O₆SnTiZn₂ in R3; ML-r²SCAN; ab-plane hole mass 2.81 m_e